# Output of a DFT surrogate for materials that may not exist (not first-principles results)

ZrSeTe in bilayer form / ML-r2SCAN+rVV10 (remark: this method failed a lab check) / work of adhesion: 0.300 J/m2